Surrogate-model predictions

Q: What does surrogate HSE06 give for the Hf_Mo-N_S complex in 2H-MoS2?
A: The binding energy (attraction positive) for Hf_Mo(-1) + N_S(0) → Hf_Mo–N_S(-1) is 0.54 eV.

Task: estimate the estimated HSE06 result for chlorine replacing an oxygen atom paired with an extra, interstitial potassium atom in B4 ZnO.
Answer: binding energy (positive if they attract) (Cl_O(+1) + K_i(+1) → Cl_O–K_i(+2)) -0.46 eV

Q: What does ML-predicted HSE06 give for the F_N-Na_Ga complex in hexagonal GaN?
A: The equilibrium binding energy at mid-gap is 2.99 eV.

Task: estimate the ML-estimated HSE06 result for C at a site normally held by O with W substituting for Zr as its nearest neighbour in monoclinic ZrO2 (remark: shallow levels aren't counted).
Answer: ε(-1/-2) above the valence band maximum 4.67 eV

Task: estimate the ML-estimated r2SCAN result for interstitially diffusing Sn, q = 0 in bulk 2H-WS2.
Answer: rate-limiting migration barrier 1.06 eV

Q: What does ML-estimated HSE06 give for substitutional Sn on the Hf sublattice beside a Nb_Hf substitution in polar orthorhombic HfO2?
A: The reaction energy gain for Nb_Hf(0) + Sn_Hf(-2) → Nb_Hf–Sn_Hf(-2) is 0.23 eV.

Task: estimate the ML-predicted HSE06 result for Al on In's site next to P on In's site in zinc-blende InP (F-43m).
Answer: binding energy (positive if they attract) (Fermi level at the valence band's top) -0.03 eV

Task: estimate the ML-HSE06 result for one Te atom in place of a host O atom paired with the K-on-Ge substitution at nearest-neighbour distance in quartz-type GeO2 (remark: shallow levels aren't counted).
Answer: ε(+1/0) referenced to the valence band edge 2.56 eV

Task: estimate the surrogate HSE06 result for an interstitial N atom as a nearest neighbour of a single Br atom replacing N in wurtzite AlN.
Answer: binding energy (positive if they attract) (between neutral defects) 2.81 eV

Q: What does surrogate HSE06 give for B on Si's site next to F on C's site in 4H-SiC (remark: shallow levels aren't counted)?
A: The +1/0 level relative to the VBM is 1.9 eV.

Task: estimate the ML-r2SCAN result for Lu migration by the interstitial mechanism in Ga2O3 (C2/m) (β-phase, charge +3).
Answer: migration barrier 1.04 eV

Task: estimate the ML-predicted HSE06 result for a complex of interstitial Mn and one S atom in place of a host As atom at nearest-neighbour separation in CuAu-I ordered InGaAs2 (P-4m2) (an ordered alloy).
Answer: binding energy for S_As(+1) + Mn_i(0) + e⁻ → S_As–Mn_i(0) 0.17 eV

Task: estimate the ML-estimated HSE06 result for Br on the O site paired with an extra, interstitial Cu atom in α-Al2O3 (remark: shallow levels aren't counted).
Answer: distance of the +2/0 level below the conduction band 1.55 eV

Q: What does estimated HSE06 give for a nearest-neighbor pair of a vacant In site and a Cl atom occupying an O site in bixbyite In2O3?
A: The binding energy (positive if they attract) (between neutral defects) is 2.25 eV.

Q: What does surrogate HSE06 give for a complex of a Be_i interstitial and interstitial Cl in silicon?
A: The binding energy (positive if they attract) (Be_i(0) + Cl_i(+1) → Be_i–Cl_i(+1)) is 1.2 eV.

Task: estimate the ML-estimated HSE06 result for a complex of a P_Si substitution and a sulfur atom occupying an oxygen site in α-quartz SiO2.
Answer: pair binding energy for a Fermi level at the valence band's top -1.33 eV